At the ML-r²SCAN+rVV10 with HSE06 band edges level, Cs vacancy in CsIrTe2 (R-3m) (remark: further charges may be stable) shows a trap level E_t − E_v (0/-) of 0.08 eV.
According to ML-r²SCAN with HSE06 band edges, a Co antisite on the C site (Co_C) in C₁₂H₉CoO₄ (C2/c, no. 15) (under the most favorable growth conditions for the defect) (remark: further charges may be stable) has an E_form (E_F at midgap) of 2.83 eV.
According to ML-r²SCAN, Cu₃Ca₂As (R3̄m, no. 166) has an E_form of -0.40 eV/atom.
At the ML-r²SCAN level, Co3Pt on amorphous ZrO2 with 4.5 O/nm² between them (remark: a learned potential made the glass; this method failed a lab check) shows an effective work function of 5.12 eV.
According to ML-r²SCAN, amorphous Fe62P10B25Co3 (remark: a learned potential made the glass) has a mass per unit volume of 6.95 g/cm³.
At the ML-r²SCAN+rVV10 level, ZnAl₃Be₃BSe₁₀ (Pmn2₁, no. 31) shows a shear modulus G of 36.6 GPa.
According to ML-r²SCAN, Ge₂MoZr (P2₁/m, no. 11) has an E_form of -0.44 eV/atom.
At the ML-r²SCAN+rVV10 level, K(110)/baddeleyite-structured HfO₂(111) (remark: this method failed a lab check) shows a work of separation of 0.42 J/m2.